Formula  Symmetry  Theory  Plasma energy ħω_p [eV]
orthorhombic Ag6Ni5Mo  #71  ML-DFT-r2SCAN  3.43